Neural-network predictions for real and hypothetical materials

With ML-r²SCAN+rVV10, we obtain for cubic strontium zirconate (110) on a tetragonal zirconium dihydride (101) substrate (remark: this method failed a lab check) a work of interfacial separation of 1.66 J/m².

With ML-r2SCAN meta-GGA, we obtain for SrZrV₂O₈ (I4̄m2, tetragonal) an electronic dielectric constant of 4.35.

Calculations on Ba₂RhPaO₆ (Fm3̄m, cubic) with ML-r2SCAN meta-GGA yield a bulk modulus of 162 GPa.

Calculations on the (112̄1) surface of Li₂DyCu₆ (P3̄m1, trigonal) with ML-r2SCAN meta-GGA yield an adsorption energy E_ads of N at the r2SCAN level of -0.76 eV.